Estimates, from a fitted model

For each compound: ML-estimated static dielectric constant; ML-estimated fundamental band gap [electron-volts]
Zr4Cu3BaO12, 39.7 2.05
WCrBiLiO8, 28.8 2.48
Bi2Te5O13, 26.7 3.17
Bi2CeClO4, 23.8 2.03
YSbO4, 13.3 4.29
BaH5C5IN3O2, 4.80 3.21
Ni0.7Mg0.3O (space group Fm-3m), 10.1 3.92
S1.03Fe0.97O3, 8.0 3.39
W2LuNaO8, 12.1 4.42
NiO0.68S0.32, 13.4 1.78
Sr3YbBiO6, 19.8 3.17
BiCl4.85H0.15, 8.4 2.54
AlKC2O6, 5.8 6.74
MgAs2, 13.3 1.58
SnAl2Ba2Ge3Se13, 12.2 2.15
Sr5Nb2P2O15, 13.0 4.19
LuScO3, 24.1 5.90
LiNbP2O8, 10.2 3.95
Al0.48In0.52N, 10.2 2.78
Cs2W2O7 (space group P21/c), 18.8 3.65
Dy2ReS5, 17.6 1.04
AlAs0.1P0.9O4, 4.69 7.75
VZrYbO6 (space group Pbcn), 19.8 3.51
PbBr4 (space group P21/c), 9.3 2.17